| Compound | Symmetry | System | Functional | Remark | Result |
|---|---|---|---|---|---|
| Sr3As4 | Fdd2 | C on As's site | ML-DFT-HSE06 | further charges may be stable | (0/-) CTL above the VBM 1.00 eV |
| orthorhombic CaMnBeP2 | Cmm2 | at 300 K | ML-DFT-r2SCAN | - | κ_lat without phonon-isotope scattering 7.0 W/(m K) |
| PbTiO3/KTa0.75Nb0.25O3 interface on NdScO3(001) | - | - | an ML model of a dielectric-dependent hybrid + SOC | this method failed a lab check | conduction band offset of KTa0.75Nb0.25O3 with respect to PbTiO3 -0.01 eV |
| Sc4Ta2C3SCl2 | R-3m | - | ML-DFT-r2SCAN | - | shear modulus 66 GPa |
| orthorhombic BaGe | Cmcm | - | ML-DFT-r2SCAN | without LO-TO splitting | highest Γ-point phonon frequency 175 cm-1 |
| Hf5Sn3/Si(001) metal-semiconductor junction, with interfacial In | - | - | ML-DFT-r2SCAN | - | interfacial energy 0.48 J/m^2 |
| rhombohedral TmCuO2 | R-3m | Zr incorporated on the Tm sublattice | ML-DFT-HSE06 | further charges may be stable; 4f levels left out | (0/-) CTL above the VBM 3.24 eV |
| modified spinel Co2SiO4 | - | - | ML-DFT-HSE06 | - | ε∞ 3.75 |
| monoclinic Si5Te6 | C2/m | - | ML-DFT-r2SCAN | - | predicted electronic band gap 0.00 eV |
| Tl(0001)/1L ZrNCl junction | - | - | ML-r²SCAN+rVV10 with HSE06 band edges | this method failed a lab check | electron Schottky barrier 0.10 eV |
| bilayer of InGeTe3 | - | - | ML-r²SCAN+rVV10 | this method failed a lab check | separation energy per unit area 0.264 J/m^2 |
| triclinic Y23FeZnSi7 | P1 | - | ML-DFT-r2SCAN | - | predicted electronic band gap 0.00 eV |